Calculated results with some random noise added

Formula; Space group; Case; Theory; +1/0 thermodynamic level (from VBM) [eV]
wurtzite GaN; P63mc; complex of indium substituting for gallium and a manganese atom occupying a gallium site; approximate HSE06; 0.87